Task: estimate the ML-r2SCAN+rVV10 result for non-crystalline Ge-Te-Sb-Ga (23 at.% Te, 9 at.% Sb and 9 at.% Ga, balance Ge) (remark: a learned potential made the glass).
Answer: volumetric mass density 5.46 g/cm3

Q: What does ML-r2SCAN with HSE06 band edges give for Ti3SiC2 on SiGe(110) (remark: this method failed a lab check)?
A: The Ec − EF at the interface is 0.62 eV.